Compound & Space group & Case & Functional & Remark & Result \\
\hline
Si$_{29}$O$_{31}$ & Cm & - & ML-r2SCAN & without LO-TO splitting & highest phonon wavenumber at q = 0 (without LO–TO splitting) 1095 cm-1 \\
Se$_{0.59}$Si$_{0.26}$S$_{0.15}$ glass & - & - & ML-r2SCAN+D3 & a learned potential made the glass & predicted bandgap energy with band tails omitted 2.3 eV \\
V$_3$Ir in contact with Ge (001) & - & - & ML-r2SCAN & - & interface energy E$_{int}$ 1.2 J/m^2 \\
InIrAl & F-43m & - & ML-PBEsol & - & room-temperature resistivity 11 micro-ohm cm \\
Na$_2$SbBr$_5$ & C2 & neutral Br vacancy (VBr), Br-rich & ML-r2SCAN+rVV10 & - & defect formation energy 2.0 eV \\
Mg2Rh5AlB2 & P4/mbm & - & ML-r2SCAN & - & ħω_p 4.2 eV \\
Cu$_8$Pt(LaZr$_4$N$_4$)$_7$(ZrN)$_4$ & P1 & - & ML-HSE06 & - & predicted E$_g$ 0.0 eV \\
Ba$_4$Nb$_3$VO$_{12}$ & Im-3m & - & ML-r2SCAN+U & - & bulk elastic modulus 167 GPa \\
TiCrMo & C2/m & (11-2)-oriented surface & ML-r2SCAN+rVV10 & - & surface formation energy 2.8 J/m^2 \\
InGaMnCl$_6$ & P-31c & - & ML-r2SCAN+rVV10 & - & electron effective mass 1.0 m₀ \\
sodium hexafluoroplatinate & P321 & - & ML-r2SCAN & - & hole effective mass m$_p$* 20 m₀ \\
RhPtGa$_4$ & P4/mmm & (100)-oriented surface & ML-r2SCAN & - & surface formation energy 1.2 J/m^2 \\